Estimates for ideal, clean interfaces

Task: estimate the surrogate r²SCAN+rVV10 result for TaN(10-10) [P-6m2] grown on YbIn(111) [Pm-3m].
Answer: work of separation W_sep 1.67 J/m^2

Q: What does surrogate r²SCAN+rVV10 give for I4/mmm MoSi2(101) on P4/mmm CoPt(100)?
A: The work of separation W_sep is 4.31 J/m^2.